Properties predicted by machine learning for known or invented materials

Task: estimate the ML-r²SCAN result for Sc3HfPd2 (P4/mmm).
Answer: universal anisotropy index (5G_V/G$_{R}$ + K$_{V}$/K$_{R}$ − 6) 0.259

Task: estimate the ML-r²SCAN result for tetragonal AuZn$_{3}$Ir$_{2}$ (P4/mmm).
Answer: universal anisotropy index (5G_V/G$_{R}$ + K$_{V}$/K$_{R}$ − 6) 0.86

Q: What does ML-r²SCAN give for ZrSc4Ru5 (P4/mmm)?
A: The universal anisotropy index (5G_V/G$_{R}$ + K$_{V}$/K$_{R}$ − 6) is 0.51.

Task: estimate the ML-r2SCAN+rVV10 result for orthorhombic BiCuInCr$_{2}$S$_{6}$ (Cmmm).
Answer: universal anisotropy index (5G_V/G$_{R}$ + K$_{V}$/K$_{R}$ − 6) 0.36

Task: estimate the ML-r²SCAN result for Sc3Ag2C (Cmmm).
Answer: universal anisotropy index (5G_V/G$_{R}$ + K$_{V}$/K$_{R}$ − 6) 1.07

Q: What does ML-r2SCAN+U give for monoclinic TiSiO$_{3}$ (Pc)?
A: The universal anisotropy index (5G_V/G$_{R}$ + K$_{V}$/K$_{R}$ − 6) is 1.66.

Q: What does ML-r²SCAN give for orthorhombic AgTi$_{3}$O (Cmcm)?
A: The universal anisotropy index (5G_V/G$_{R}$ + K$_{V}$/K$_{R}$ − 6) is 0.31.

Q: What does ML-r2SCAN+rVV10 give for orthorhombic Ga$_{2}$Te$_{3}$ (Imm2)?
A: The universal anisotropy index (5G_V/G$_{R}$ + K$_{V}$/K$_{R}$ − 6) is 1.08.

Q: What does ML-r²SCAN give for tetragonal CoAgGe$_{3}$Pd$_{2}$Rh (P4/mmm)?
A: The universal anisotropy index (5G_V/G$_{R}$ + K$_{V}$/K$_{R}$ − 6) is 1.00.

Q: What does ML-r²SCAN give for Yb2PtCuN (P4/mmm)?
A: The universal anisotropy index (5G_V/G$_{R}$ + K$_{V}$/K$_{R}$ − 6) is 0.48.

Q: What does ML-r²SCAN give for monoclinic Cd$_{11}$RhY (C2/m)?
A: The universal anisotropy index (5G_V/G$_{R}$ + K$_{V}$/K$_{R}$ − 6) is 0.68.

Task: estimate the ML-r2SCAN+rVV10 result for orthorhombic La$_{3}$CBr$_{3}$ (C222).
Answer: universal anisotropy index (5G_V/G$_{R}$ + K$_{V}$/K$_{R}$ − 6) 0.85

Task: estimate the ML-r2SCAN+rVV10 result for BiSb2 (P-3m1).
Answer: universal anisotropy index (5G_V/G$_{R}$ + K$_{V}$/K$_{R}$ − 6) 3.5

Q: What does ML-r2SCAN+U give for MnSb4O12 (P1)?
A: The universal anisotropy index (5G_V/G$_{R}$ + K$_{V}$/K$_{R}$ − 6) is 0.78.

Q: What does ML-r²SCAN give for Ti4Mn2Si5 (Ibam)?
A: The universal anisotropy index (5G_V/G$_{R}$ + K$_{V}$/K$_{R}$ − 6) is 0.090.

Q: What does ML-r²SCAN give for tetragonal CuFe$_{3}$Mn$_{4}$As$_{4}$ (P4/nmm)?
A: The universal anisotropy index (5G_V/G$_{R}$ + K$_{V}$/K$_{R}$ − 6) is 0.192.